Rough figures, taken from calculations and perturbed at random

[approximate HSE06] α-Al2O3, O_i interstitial: ε(0/-2) referenced to the valence band edge = 3.86 eV
[approximate HSE06] monoclinic HfO2, C_O-S_O pair (remark: a level of C_O–S_O may be missing): thermodynamic +2/+1 level above the valence band = 2.56 eV
[approximate HSE06] Hf0.5Zr0.5O2 in hafnia's polar orthorhombic form, with Hf and Zr in alternate (001) planes, Y substituting for Zr: transition level above valence band (0/-1) = 0.19 eV